ML-r2SCAN+rVV10 gives Br2Cl4K2Ti [I4/mmm] an effective mass (holes) of 1.54 m_0.